Estimates for ideal, clean interfaces

According to ML-estimated r2SCAN+rVV10, α-W(111) grown on orthorhombic V₂C(010) has a W_sep of 5.4 J/m2. According to ML-estimated r2SCAN+rVV10, hexagonal Co(0001) grown on cubic Rb₂TeCl₆(111) (remark: this method failed a lab check: work of separation) has a W_sep of 0.7 J/m2. At the ML-estimated r2SCAN+rVV10 level, hexagonal YGa₂(10-11) grown on tetragonal AgAlSe₂(110) (remark: this method failed a lab check: work of separation) shows a W_sep of 1.2 J/m2. According to ML-estimated r2SCAN+rVV10, CaF₂(110) (fluorite structure) covered by Zn(0001) (remark: this method failed a lab check: a work of adhesion's change between two substrates) has a W_sep of 0.5 J/m2. At the ML-estimated r2SCAN+rVV10 level, rhombohedral RbSmS₂(11-20) grown on trigonal AgScSe₂(10-10) shows a W_sep of 0.7 J/m2. At the ML-estimated r2SCAN+rVV10 level, C15 LuIr₂(100) grown on perovskite CaSnO₃(100) (remark: this method failed a lab check: work of separation) shows a W_sep of 2.5 J/m2. According to ML-estimated r2SCAN+rVV10, Pm-3m TmAu(100) on Pnma SrNbO3(010) has a W_sep of 2.3 J/m2. At the ML-estimated r2SCAN+rVV10 level, Pbcn V2C(110) on Fm-3m Cs2TeCl6(110) (remark: this method failed a lab check: work of separation) shows a W_sep of 1.9 J/m2. According to ML-estimated r2SCAN+rVV10, Pnma SrNbO3(010) on P63/mmc Cd(10-10) has a W_sep of 1.1 J/m2. At the ML-estimated r2SCAN+rVV10 level, P63/mmc Mg(10-11) on C2/m AlNbO4(110) (remark: this method failed a lab check: work of separation) shows a W_sep of 1.4 J/m2. At the ML-estimated r2SCAN+rVV10 level, P63/mmc V2AlC(0001) on C2/c CaGa4O7(110) (remark: this method failed a lab check: work of separation) shows a W_sep of 3 J/m2. At the ML-estimated r2SCAN+rVV10 level, tetragonal TiAl(001) grown on cubic Pd₃Sn(100) shows a W_sep of 5.5 J/m2. According to ML-estimated r2SCAN+rVV10, Pm-3n V3Si(100) on Fm-3m CaO(100) (remark: this method failed a lab check: work of separation) has a W_sep of 1.7 J/m2. According to ML-estimated r2SCAN+rVV10, antiperovskite Ti₃AlC(100) grown on cubic Ir(111) has a W_sep of 5.1 J/m2. According to ML-estimated r2SCAN+rVV10, orthorhombic Sr₂Ta₂O₇(010) grown on perovskite YScO₃(001) has a W_sep of 1.4 J/m2. According to ML-estimated r2SCAN+rVV10, tetragonal Ba₂ZrO₄(001) grown on cubic C(111) has a W_sep of 0.1 J/m2.